These calculated values have been blurred a little, so none is exact

According to approximate HSE06, a vacancy–vacancy defect pair (Va$_{Zr}$–Va$_{O}$) in monoclinic ZrO$_2$ (remark: the host may rearrange around v_O–v_Zr(+2); a lower state of v_O–v_Zr(+2) may be missing; the host may rearrange around v_O–v_Zr(+1)) has a transition level above valence band (+2/+1) of 1.28 eV. According to approximate HSE06, a vacancy–S defect pair (Va$_{In}$–S$_{P}$) in InP (remark: S_P–v_In can rearrange into a lower defect) has a transition level above valence band (0/-1) of 0.41 eV. At the approximate HSE06 level, a Te–Pt defect pair (Te$_{Si}$–Pt$_{Si}$) in Si (remark: at or just beyond a band edge in HSE06) shows a transition level above valence band (0/-1) of 0.99 eV. According to approximate HSE06, Mg on Al's site next to N on O's site in alpha-Al2O3 (space group R-3c) has a transition level above valence band (0/-1) of 1.64 eV. According to approximate HSE06, a vacancy–Si defect pair (Va$_{As}$–Si$_{As}$) in zinc-blende BAs (remark: Si_As–v_As(0) can rearrange into a lower defect; Si_As–v_As(-1) can rearrange into a lower defect) has a transition level above valence band (0/-1) of 1.14 eV. According to approximate HSE06, a vacancy of N next to interstitial H in BN (space group F-43m) (remark: v_N–H_i(-1) can rearrange into a lower defect; v_N–H_i can rearrange into a lower defect) has a transition level above valence band (0/-1) of 4.95 eV. At the approximate HSE06 level, O-site N (N$_{O}$) in rhombohedral LaAlO$_3$ (space group R$\bar{3}$c, #167) shows a transition level above valence band (+3/0) of 0.94 eV. At the approximate HSE06 level, an O–Mg defect pair (O$_{N}$–Mg$_{Al}$) in AlN shows a transition level above valence band (+1/0) of -0.43 eV. At the approximate HSE06 level, a vacancy–vacancy defect pair (Va$_{O}$–Va$_{O}$) in A-La$_2$O$_3$ (remark: v_O–v_O(+4) may not be converged) shows a transition level above valence band (+4/+3) of 3.33 eV. At the approximate HSE06 level, a vacant O site (Va$_{O}$) in rutile SnO$_2$ shows a transition level above valence band (+1/0) of 2.61 eV. According to approximate HSE06, Ga on Hf's site next to Ga on Hf's site in HfZrO4 (space group Pc) (an ordered alloy) (remark: some electrons of Ga_Hf–Ga_Hf(-4) may be the host's own) has a transition level above valence band (-2/-4) of 4.97 eV. At the approximate HSE06 level, a vacancy–Ti defect pair (Va$_{N}$–Ti$_{Si}$) in β-Si$_3$N$_4$ (space group P6$_3$/m, #176) shows a transition level above valence band (+3/+1) of 0.66 eV. According to approximate HSE06, a vacancy of O next to a vacancy of O in HfSiO4 (space group I41/amd) has a transition level above valence band (+1/0) of 4.54 eV. At the approximate HSE06 level, a F–C defect pair (F$_{O}$–C$_{Si}$) in α-quartz SiO$_2$ shows a transition level above valence band (+1/0) of 4.37 eV.